However they are worded, all statements below give machine-learned estimates of the named method's results, not calculations or measurements. Some random noise has been added.

The incremental interstitial binding energy for the Cl_i defect trapped by the In2V cluster in silicon (remark: all defects neutral), according to ML-predicted HSE06, is 3.5 eV.
ML-predicted HSE06 | the Li_i defect captured by the V_N defect in bulk hexagonal BN | binding energy (cost of moving the two defects far apart, all species neutral) | 2.9 eV
ML-predicted HSE06 interstitial trapping energy (energy before capture minus energy after, neutral charge states throughout) for a single Se4V defect in Si after capturing the Li_i defect: about 0.9 eV.
What does ML-predicted HSE06 give for the binding energy (energy released when two neutral defects form a neutral pair) of silicon containing an extra Co atom between lattice sites and Ag on a host lattice site as nearest neighbours? 1.58 eV.
ML-predicted r2SCAN segregation energy per atom (most stable interface position minus a position inside the semiconductor) for an extra Nb atom between lattice sites where PdGa5 meets Si(001) (remark: an idealized interface): -2.1 eV.
The ML-predicted r2SCAN functional places the impurity-modified work of separation for the CuZn(110)/N-ended TaN(0001) (tungsten carbide structure) interface with 6.1 atoms of Cl per square nanometre (remark: not checked against measurements) at 0.5 J/m2.
In this work, the pairwise binding energy for a complex of As at a site normally held by S and one Cr atom in an interstitial position at nearest-neighbour separation in bulk 2H-MoS2 (remark: all defects neutral) at the ML-predicted HSE06 level is 1.4 eV.
Here the segregation energy (minimum dopant energy over interface sites minus its energy within the semiconductor) for Ti5Si3 on Ge(110) with an extra F atom between lattice sites at the interface (remark: an idealized interface) is given by ML-predicted r2SCAN as about -2.1 eV.
Note that the ML-predicted r2SCAN+rVV10 interfacial work of separation (both surfaces relaxed, impurity retained by the one that binds it more strongly) for TiAl(101) on Ti-ended Ti5Si3(10-11) (Mn5Si3 structure) with an amount of H equivalent to 0.44 ML where the two meet (remark: this method has passed no lab check, and failed one on pairs that react) is 2.8 J/m2.
Density functional theory with ML-predicted HSE06 puts the defect-pair binding energy for a pair of adjacent defects in SiGe comprising the Cd_Ge substitutional defect and a single P atom replacing Si (remark: all defects neutral) at about 2.1 eV.
ML-predicted HSE06 | Si with F at a site normally held by Si sitting right next to one Ba atom in place of a host Si atom | association energy (energy released on pairing, with all species neutral) | 3.7 eV
